Approximate values from a learned model (not calculations).

Calculations on Ti3V3Cu4As6O2 (P3m1) with ML-HSE yield an estimated band gap of 0.0 eV.
With ML-HSE, we obtain for AgBaCu2 (R-3m, no. 166) an estimated band gap of 0.0 eV.
Calculations on MnO6PdSr3 (Fm-3m, no. 225) with ML-HSE yield an estimated band gap of 2.0 eV.
With ML-HSE, we obtain for I6SnV2 (P-31m, no. 162) an estimated band gap of 2.7 eV.
Calculations on IrO6SrY2 (P2_1/c, no. 14) with ML-HSE yield an estimated band gap of 1.6 eV.
Calculations on BNbCl8 (Cmcm) with ML-evGW0 yield an estimated band gap of 5.1 eV.
Calculations on Mo2NdO8Tl (P4/nnc, no. 126) with ML-HSE (remark: 4f levels left out) yield an estimated band gap of 4.5 eV.
Calculations on Cd2Cs3F7 (I4/mmm, no. 139) with ML-HSE yield an estimated band gap of 5.8 eV.